* Cs3Y4Cu6O4I13 [Pmma, orthorhombic]: ML-GGA-PBEsol formation energy -1.4 eV/atom